These calculated values have been blurred a little, so none is exact

[approximate r2SCAN] C, interstitial Sn with charge +2, diamond-cubic (remark: r2SCAN's barrier changed by -0.55 eV from the smaller supercell to the larger, so it may not be converged in the cell's size; In r2SCAN a form with the displaced host atom further from the guest, or the host further rearranged, lies up to 0.5 eV below the lowest compact form): migration energy (in all three dimensions) = 4.14 eV
[approximate r2SCAN] BN, C_N with a neighbouring V_N with charge 0, zinc-blende: migration barrier (in all three dimensions) = 7.39 eV